Estimates for ideal, clean interfaces

P213 OsSi(100) on Pbam Pb3O4(100) by ML-predicted r²SCAN+rVV10 → work of separation per unit area 2.32 J m⁻²
Pm-3m YbIn(110) on Fd-3m ScNi2(111) by ML-predicted r²SCAN+rVV10 → work of separation per unit area 2.85 J m⁻²
tetragonal AlInP2(112) [zincblende (110)] grown on TiO2(112) (I4_1/amd) by ML-predicted r²SCAN+rVV10 → work of separation per unit area 0.54 J m⁻²
cubic Cu3Au(111) grown on trigonal Ti3O(10-10) by ML-predicted r²SCAN+rVV10 → work of separation per unit area 3.07 J m⁻²
tetragonal BaSe3(101) grown on trigonal SrMg2As2(0001) by ML-predicted r²SCAN+rVV10 → work of separation per unit area 0.63 J m⁻²
hexagonal WC(10-10) grown on cubic LaMg2(100) by ML-predicted r²SCAN+rVV10 → work of separation per unit area 3.31 J m⁻²
Fm-3m Pt(111) on P6/mmm ScB2(11-20) by ML-predicted r²SCAN+rVV10 → work of separation per unit area 5.34 J m⁻²
I4/mmm Pa(110) on P41212 Ti5Si4(001) by ML-predicted r²SCAN+rVV10 → work of separation per unit area 3.49 J m⁻²